# Properties predicted by machine learning for known or invented materials (not first-principles results)

| compound | symmetry | system | method | remark | result |
|---|---|---|---|---|---|
| Nb2Cu3N3S | Cmcm | - | ML-r²SCAN+D4 | - | incompressibility 190 GPa |
| NdTmGe2 | Cmcm | - | ML-r²SCAN | - | incompressibility 80 GPa |
| SiOsGe | P-62m | - | ML-PBEsol with spin–orbit coupling | - | room-temperature resistivity 60 μΩ·cm |
| Mn2Rh3Ti | Cmme | (110) face | ML-r²SCAN | - | Ead of O using r²SCAN -1.28 eV |
| LiS2 | Pbca | - | ML-r²SCAN | - | effective hole mass 1.29 m0 |
| P6/mmm LaGa2(10-11) on F-43m ZnS(110) | - | - | ML-r²SCAN+rVV10 with HSE06 band edges | this method failed a lab check | n-type SBH 1.22 eV |
| Mg3Ca3P4 | Cmme | - | ML-HSE | - | estimated VBM–CBM gap 1.97 eV |
| Ga2Y5As | Fmmm | - | ML-r²SCAN | - | plasma energy 1.76 eV |
| PdSrBr4 | I4/mcm | at a temperature of 300 K | ML-r²SCAN | - | κ_lat without phonon-isotope scattering 1.14 W m-1 K-1 |
| CSi | P63/mmc | B on Si's site | ML-r²SCAN+rVV10 with HSE06 band edges | further charges may be stable | trap level Et − Ev (-/0) 0.28 eV |
| WNi/Al2O3 interface | - | - | ML-r²SCAN | a learned potential made the glass; this method failed a lab check | metal gate effective work function 4.28 eV |
| CrMgGeO6 | P2_1/c | at a temperature of 300 K | ML-r²SCAN+U | - | κ_lat without phonon-isotope scattering 5.2 W m-1 K-1 |
| HoFe2O4 | P1 | - | ML-r²SCAN+U | - | effective hole mass 14.0 m0 |
| Ta2CTe2 | R-3m | - | ML-r²SCAN | - | room-temperature resistivity 51 μΩ·cm |
| Al2Li2Se7 | C2/c | - | ML-r²SCAN | - | isotope-pure κph at T = 300 K, averaged over directions (BTE, r2SCAN) 1.33 W m-1 K-1 |
| 2H ε-gallium(II) selenide | - | nitrogen incorporated on the selenium sublattice (N_{Se}) | ML-HSE | further charges may be stable | trap level Et − Ev (-/0) 0.21 eV |